Neural-network predictions for materials that may not exist

[ML-r2SCAN+rVV10] amorphous aluminum zirconium lanthanum oxide (Al0.41Zr0.37La0.22O1.685) (remark: a learned potential made the glass): E = 119 GPa